ML estimates for possibly hypothetical materials (not simulated directly).

KAgLaCl₅ (C2/c); ML-DFT-HSE06; estimated band gap 5.07 eV